According to ML-r²SCAN+rVV10, GeSbTeSe glass (atomic ratio Ge:Sb:Te:Se = 11:8:35:46) (remark: a learned potential made the glass) has a modulus of elasticity in tension of 16.9 GPa.

According to ML-r²SCAN+rVV10, Ba–B–O glass (38.1 at.% Ba, 9.5 at.% B and 52.4 at.% O) (remark: a learned potential made the glass) has a modulus of elasticity in tension of 38.0 GPa.

At the ML-r²SCAN+rVV10 level, GeTeSeS glass (atomic ratio Ge:Te:Se:S = 34:17:26:23) (remark: a learned potential made the glass) shows a modulus of elasticity in tension of 19.3 GPa.

According to ML-r²SCAN+rVV10, Sr–Nb–Zr–O glass (20 at.% Sr, 9.6 at.% Nb, 8.8 at.% Zr and 61.6 at.% O) (remark: a learned potential made the glass) has a modulus of elasticity in tension of 70 GPa.

At the ML-r²SCAN+rVV10 level, amorphous Hf35B33Co32 oxynitride with 30% N (remark: a learned potential made the glass) shows a modulus of elasticity in tension of 114 GPa.

According to ML-r²SCAN+rVV10, BN:H glass (31 at.% B, 39 at.% N and 30 at.% H, 2.895 g/cm3) (remark: a learned potential made the glass) has a modulus of elasticity in tension of 455 GPa.

At the ML-r²SCAN+rVV10 level, Si–La–O–N glass (33.4 at.% Si, 7.3 at.% La, 21.9 at.% O and 37.3 at.% N) (remark: a learned potential made the glass) shows a modulus of elasticity in tension of 147 GPa.

According to ML-r²SCAN+rVV10, a-Si$_{39}$Sb$_{27}$S$_{34}$ (at.%) (remark: a learned potential made the glass) has a modulus of elasticity in tension of 36.1 GPa.